Machine-learning estimates, not calculations

{"formula": "monoclinic HfO2", "case": "sulfur at an oxygen site beside a Fe_Hf substitution", "xc": "ML-HSE06", "remark": "shallow levels aren't counted", "position of the +4/+3 level above the VBM [eV]": 1.16}
{"formula": "Y3Al5O12", "case": "interstitial I atoms in the +1 charge state, garnet", "xc": "surrogate r2SCAN", "migration barrier [eV]": 0.97}
{"formula": "4H-SiC", "case": "B on Si's site next to interstitial F", "xc": "ML-HSE06", "binding energy for B_Si(-1) + F_i(-1) → B_Si–F_i(-2) [eV]": -0.52}
{"formula": "TiO2", "sg": "P42/mnm", "case": "Ag hopping via vacancies, rutile, on Ti's site, paired with a vacancy of Ti, charge -6", "xc": "ML-r2SCAN", "diffusion barrier [eV]": 1.67}